Properties predicted by machine learning for possibly hypothetical materials

formula & symmetry & theory & remark & result \\
\hline
Ga$_{0.5}$In$_{0.5}$P/AlAs, strained to InAs$_{0.25}$P$_{0.75}$ (001) & - & ML-HSE06 with spin–orbit coupling & this method failed a lab check & CBM of AlAs relative to In$_{0.5}$Ga$_{0.5}$P 0.16 eV \\
ScC & Pmmn & ML-r2SCAN & - & resistivity ρ at 300 K 71 μΩ·cm \\